Properties predicted by machine learning for known or invented materials:

Compound	Theory	Result
NaInS₂(101̄4)/CdTe(110)	ML-r2SCAN+rVV10 with HSE06 band edges	conduction band lineup (NaInS₂ measured from CdTe) 0.3 eV
F-43m GaSb(100) on Fm-3m MgO(100)	ML-r2SCAN+rVV10 with HSE06 band edges	conduction band lineup (GaSb measured from MgO) -2.4 eV